Estimates, from a fitted model

For each compound: ML-estimated linear thermal expansion coefficient [10⁻⁶/K]; ML-estimated enthalpy of formation [eV/at.]; ML-estimated highest zone-center phonon frequency [cm⁻¹]
CaY2O4 | 11.3 -3.74 630
K4Si5O12 | 16.6 -2.93 1100
TiO0.77N0.23 | 10.4 -2.56 590
KSr5As3O13 | 15.1 -2.63 910
Hf0.25Ta0.75C0.94 | 7.2 -0.87 650
cerium(IV) germanate | 5.9 -2.84 760
samarium ditelluride | 14.8 -1.39 150
Al0.97Sc0.03N | 4.1 -1.65 770